Machine-learning estimates, not calculations

[estimated r²SCAN+rVV10] TaO2 (100) (P4_2/mnm)/MgWO4 (110) (P2/c) (remark: this method failed a lab check: work of separation): work of separation W_sep = 1.5 J/m²
[estimated r²SCAN+rVV10] FeNi (100) (P4/mmm)/BiVO4 (010) (C2/c) (remark: this method failed a lab check: work of separation): work of separation W_sep = 2.1 J/m²
[estimated r²SCAN+rVV10] VH2 (111) (Fm-3m)/Pt2Si (101) (I4/mmm): work of separation W_sep = 2.1 J/m²
[estimated r²SCAN+rVV10] Pm-3m ScPd3(110) on Immm K2PtS2(011) (remark: this method failed a lab check: work of separation): work of separation W_sep = 1.1 J/m²
[estimated r²SCAN+rVV10] I41md NbAs(103) on P-3m1 Ni2In3(0001): work of separation W_sep = 1.7 J/m²
[estimated r²SCAN+rVV10] NbGa3 (101) (I4/mmm)/Ni3C (01-12) (R-3c): work of separation W_sep = 4.1 J/m²
[estimated r²SCAN+rVV10] Hf (0001) (P6_3/mmc)/YSi (001) (Cmcm): work of separation W_sep = 2.8 J/m²
[estimated r²SCAN+rVV10] TiAl (101) (P4/mmm)/BaAu2P4 (111) (Fddd) (remark: this method failed a lab check: work of separation): work of separation W_sep = 2.2 J/m²
[estimated r²SCAN+rVV10] P63/mmc Zr2InN(0001) on Cccm SrGa2Te4(110) (remark: this method failed a lab check: work of separation): work of separation W_sep = 2.5 J/m²
[estimated r²SCAN+rVV10] R-3c Ti2O3(01-12) on Fm-3m ZrB12(110): work of separation W_sep = 3 J/m²
[estimated r²SCAN+rVV10] NbSe2 (0001) (P6_3/mmc)/Pd3Te2 (110) (Cmcm): work of separation W_sep = 0.7 J/m²
[estimated r²SCAN+rVV10] Ti2O (01-11) (P-3m1)/TbZn (100) (Pm-3m): work of separation W_sep = 2.8 J/m²
[estimated r²SCAN+rVV10] TiSi2 (010) (Cmcm)/SiGe (110) (F-43m) (remark: this method failed a lab check: work of separation): work of separation W_sep = 2.5 J/m²
[estimated r²SCAN+rVV10] Pm-3m SmRh(111) on P63/mmc MoTe2(0001) (remark: this method failed a lab check: work of separation): work of separation W_sep = 1.4 J/m²
[estimated r²SCAN+rVV10] LaYO3 (001) (Pnma)/Ba2SnO4 (001) (I4/mmm): work of separation W_sep = 0.8 J/m²
[estimated r²SCAN+rVV10] Pd (100) (Fm-3m)/Li (100) (Im-3m): work of separation W_sep = 3.3 J/m²
[estimated r²SCAN+rVV10] VB2 (10-11) (P6/mmm)/PbI2 (0001) (P6_3mc) [4H polytype] (remark: this method failed a lab check: work of separation): work of separation W_sep = 0.3 J/m²
[estimated r²SCAN+rVV10] Bi (0001) bonded to lithiophosphate-type Li3PO4 (010) (remark: this method failed a lab check: a work of adhesion's change between two substrates): work of separation W_sep = 0.3 J/m²
[estimated r²SCAN+rVV10] P63/mmc NbSe2(0001) on Fm-3m SrF2(111) (remark: this method failed a lab check: work of separation): work of separation W_sep = 0.3 J/m²
[estimated r²SCAN+rVV10] Ti5Si3 (0001) (P6_3/mcm)/TaTe2 (20-1) (C2/m): work of separation W_sep = 1.9 J/m²
[estimated r²SCAN+rVV10] Au (001) bonded to A-type sesquioxide-type La2O3 (0001) (remark: this method failed a lab check: a work of adhesion's change between two substrates): work of separation W_sep = 0.9 J/m²
[estimated r²SCAN+rVV10] Mo (100) (Im-3m)/TiSb2 (101) (I4/mcm): work of separation W_sep = 3.5 J/m²
[estimated r²SCAN+rVV10] Pm-3m LaZn(100) on Fm-3m BaF2(111) (remark: this method failed a lab check: work of separation): work of separation W_sep = 0.8 J/m²
[estimated r²SCAN+rVV10] Ba3P2O8 (0001) (R-3m)/MgO2H2 (0001) (P-3m1): work of separation W_sep = 0.7 J/m²